Machine-learning estimates, not calculations

compound, symmetry, system, method, remark, E(0/1−) - E_VBM [eV]
HfO2, Pca21, hafnium–tin complex (Hf_i–Sn_Hf), estimated HSE, shallow levels aren't counted, 4.77